Neural-network predictions (not simulated directly).

ML-r2SCAN with HSE06's shift gives a-Se0.82As0.18 (remark: a learned potential made the glass; this method failed a lab check) an estimated optical band gap Eg from the Tauc plot of 1.49 eV.

ML-HSE06 gives MgMoBi in Pnma an estimated band gap of 0.00 eV.

ML-r²SCAN predicts that Tl3Pd on a-HfO2 (remark: a learned potential made the glass) has a rigid work of separation of 0.30 J/m2.

ML-r2SCAN, quasi-harmonic to first order predicts that Hf2CsSb3 in P-4m2 has an average linear CTE at room temperature (r2SCAN) of 13.1 ppm/°C.